Sc3In3(NO3)2F16 (space group P-1); ML-r2SCAN+rVV10; energy of formation: -2.75 eV per atom